Estimates for ideal, clean interfaces

At the ML-estimated r2SCAN+rVV10 level, WSi2(001) on top of TiSi(210) shows a work of separation of 2.67 J/m². At the ML-estimated r2SCAN+rVV10 level, P63/mmc GaSe(0001) on I4/mmm Bi2O2Se(112) shows a work of separation of 0.32 J/m².